Estimates for ideal, clean interfaces

Calculations on a Na(110) coating on rock salt-type NbN(110) with estimated r2SCAN+rVV10 (remark: this method has passed no lab check, and failed one on pairs that react) yield a work of separation of 1.6 J/m².

With estimated r2SCAN+rVV10, we obtain for Fm-3m HfN(100) on Fd-3m TiW(111) [bcc (111)] a work of separation of 3.6 J/m².

Calculations on a tetragonal Ti2N(110)/hexagonal Be(10-10) junction with estimated r2SCAN+rVV10 yield a work of separation of 4.4 J/m².

With estimated r2SCAN+rVV10, we obtain for a hexagonal AlB2(10-12)/hexagonal Mn5Ge3(10-10) junction a work of separation of 2.4 J/m².

With estimated r2SCAN+rVV10, we obtain for a trigonal SiTe2(10-10)/CrB-type TaB(111) junction a work of separation of 2.3 J/m².

With estimated r2SCAN+rVV10, we obtain for a tetragonal Hf3Ge2(111)/hexagonal Cd(0001) junction a work of separation of 2.1 J/m².

Calculations on Fm-3m Cu(100) on P21/m PbTi3O7(001) with estimated r2SCAN+rVV10 (remark: this method failed a lab check: work of separation) yield a work of separation of 1.1 J/m².

With estimated r2SCAN+rVV10, we obtain for Na(110) on Mo2N(100) (anti-anatase structure) (remark: this method has passed no lab check, and failed one on pairs that react) a work of separation of 1.1 J/m².

With estimated r2SCAN+rVV10, we obtain for a cubic ZrC(100)/cubic CdSe(100) junction (remark: this method failed a lab check: work of separation) a work of separation of 0.7 J/m².

Calculations on R-3m PtTe(0001) on Pnma ZrPtGe(001) with estimated r2SCAN+rVV10 yield a work of separation of 1.6 J/m².

With estimated r2SCAN+rVV10, we obtain for P4/mbm Nb3Si2(100) on Fm-3m Ag(111) a work of separation of 2.5 J/m².

Calculations on a tetragonal YB4(100)/hexagonal CdS(0001)A junction with estimated r2SCAN+rVV10 (remark: this method failed a lab check: work of separation) yield a work of separation of 2.1 J/m².